BeS<sub>7</sub>Sb<sub>4</sub> (P-3m1) was studied in ML-r2SCAN+rVV10 and r2SCAN, where its polaron binding energy E<sub>p</sub> (holes) equals 41 meV.
GaHgSe<sub>3</sub>Sn (P-1) was studied in ML-r2SCAN+rVV10 and r2SCAN, where its polaron binding energy E<sub>p</sub> (holes) equals 22.6 meV.